Estimated by a model fitted to DFT

Q: What does ML-estimated HSE06 give for N at an interstitial site immediately neighbouring Lu at a site normally held by Zr in m-ZrO2 (remark: shallow levels aren't counted)?
A: The charge transition level (+1/0) below the conduction band minimum is 3.02 eV.